Surrogate-model predictions

ML-predicted HSE06 gives vanadium at an interstitial site paired with a boron atom occupying a silicon lattice site in quartz (silicon(IV) oxide) (P3_221, No. 154) (remark: shallow levels aren't counted) a transition level above valence band (0/-1) of 6.94 eV.
ML-estimated HSE06 predicts that the (B_Si–Al_C) defect complex in 4H-carborundum (remark: shallow levels aren't counted) has a transition level above valence band (+2/+1) of 0.12 eV.
ML-estimated HSE06 predicts that the (Va_O–Te_O) defect complex in rock-salt magnesium monoxide (remark: shallow levels aren't counted) has a transition level above valence band (+3/+2) of 0.74 eV.
ML-predicted HSE06 gives the (Va_Si–Al_Ge) defect complex in zinc-blende SiGe (alloy with ordered site occupancy) (remark: shallow levels aren't counted) a transition level above valence band (+1/0) of 0.1 eV.
ML-estimated HSE06 gives Be on Al's site next to Lu on Al's site in alpha-Al2O3 (R-3c) (remark: shallow levels aren't counted) a transition level above valence band (+1/0) of 1 eV.
surrogate HSE06 predicts that the (Cr_i–Sn_Si) defect complex in beta-trisilicon tetranitride (remark: shallow levels aren't counted) has a transition level above valence band (0/-1) of 3.55 eV.
ML-estimated HSE06 gives interstitial Cr next to interstitial H in HfO2 (Pca21) (remark: shallow levels aren't counted) a transition level above valence band (+5/+4) of 1.14 eV.
surrogate HSE06 gives C on O's site next to interstitial H in rhombohedral LaAlO3 (R-3c) (remark: shallow levels aren't counted) a transition level above valence band (+1/0) of 2.77 eV.
surrogate HSE06 predicts that Mo on Ga's site next to interstitial O in β-Ga2O3 (C2/m) (remark: shallow levels aren't counted) has a transition level above valence band (+2/+1) of 1.36 eV.
ML-predicted HSE06 gives the (Va_Ca–As_Ca) defect complex in fluorite calcium difluoride (remark: shallow levels aren't counted) a transition level above valence band (+2/+1) of 0.83 eV.
ML-HSE06 predicts that the (Be_i–Cu_Ga) defect complex in alpha-gallium mononitride (remark: shallow levels aren't counted) has a transition level above valence band (+1/0) of 0.57 eV.
surrogate HSE06 gives the (Va_As–Fe_Al) defect complex in cubic aluminium arsenide (remark: shallow levels aren't counted) a transition level above valence band (-1/-2) of 1.76 eV.
ML-estimated HSE06 predicts that Fe on Hf's site next to a vacancy of Hf in HfSiO4 (I41/amd) (remark: shallow levels aren't counted) has a transition level above valence band (-3/-4) of 2.38 eV.
surrogate HSE06 predicts that the (Sc_B–P_N) defect complex in hexagonal boron nitride (remark: shallow levels aren't counted) has a transition level above valence band (-1/-2) of 5.23 eV.
surrogate HSE06 gives the (In_Al–Hf_Al) defect complex in wurtzite aluminium nitride (remark: shallow levels aren't counted) a transition level above valence band (+1/0) of 4.78 eV.
surrogate HSE06 gives the (Ti_Ge–Sr_Ge) defect complex in tetragonal germanium(IV) oxide (remark: shallow levels aren't counted) a transition level above valence band (+1/0) of 0.43 eV.
surrogate HSE06 predicts that the (Ti_C–Sr_C) defect complex in cubic diamond (carbon) (remark: shallow levels aren't counted) has a transition level above valence band (0/-1) of 3.49 eV.
ML-predicted HSE06 predicts that N on Se's site next to Sn on W's site in 2H-WSe2 (P63/mmc) (remark: shallow levels aren't counted) has a transition level above valence band (-2/-3) of 1.22 eV.
ML-HSE06 gives a pair made of a vacancy on the selenium sublattice and a boron dopant on a zinc site in ZnSe (remark: shallow levels aren't counted) a transition level above valence band (+3/+1) of 1.02 eV.
ML-estimated HSE06 predicts that the (Li_i–Mo_Zr) defect complex in monoclinic zirconium(IV) oxide (remark: shallow levels aren't counted) has a transition level above valence band (-1/-2) of 5.18 eV.
ML-predicted HSE06 gives Cl on S's site next to La on W's site in 2H-WS2 (P63/mmc) (remark: shallow levels aren't counted) a transition level above valence band (0/-1) of 0.53 eV.
ML-HSE06 predicts that the (Cr_i–Be_i) defect complex in diamond cubic elemental silicon (Fd-3m, No. 227) (remark: shallow levels aren't counted) has a transition level above valence band (+2/+1) of 0.01 eV.
ML-HSE06 predicts that Ga on Zr's site next to interstitial Be in ZrSiO4 (I41/amd) (remark: shallow levels aren't counted) has a transition level above valence band (+1/-1) of 5.02 eV.